Estimates from a network trained on simulations for real and hypothetical materials (not calculations).

Sc$_{4}$GaGe$_{3}$ [#25] | ML-r²SCAN | shear modulus G 63 GPa
VMnN [#189] | ML-r²SCAN | shear modulus G 139 GPa
Ca8Nb13In3Sn2Ir [F222] | ML-r²SCAN | shear modulus G 32.4 GPa
Rb$_{5}$LiAgBr$_{7}$ [#194] | ML-r²SCAN+rVV10 | shear modulus G 8.1 GPa